Hf6N6O6W (#148), neutral Hf vacancy / ML-DFT (r2SCAN) / ΔM_tot per vacancy -0.004 Bohr magnetons
O11Ru4Sr4 (#6), neutral O vacancy / ML-DFT (r2SCAN) / ΔM_tot per vacancy -0.007 Bohr magnetons
WSe2 (P63/mmc), neutral Se vacancy / ML-r2SCAN+rVV10 / ΔM_tot per vacancy 0.003 Bohr magnetons
Al2B2Se3Te3 (#123), neutral B vacancy / ML-r2SCAN+rVV10 / ΔM_tot per vacancy 0.593 Bohr magnetons
Zr4NbN5 (I4/m), neutral N vacancy / ML-DFT (r2SCAN) / ΔM_tot per vacancy 0.003 Bohr magnetons
NPZr3 (#63), neutral N vacancy / ML-DFT (r2SCAN) / ΔM_tot per vacancy -0.003 Bohr magnetons
CuLi2O2 (#71), neutral O vacancy / ML-DFT (r2SCAN) / ΔM_tot per vacancy 0.011 Bohr magnetons
Lu2In4O9 (P-3c1), neutral O vacancy / ML-r2SCAN+rVV10 / ΔM_tot per vacancy 0.002 Bohr magnetons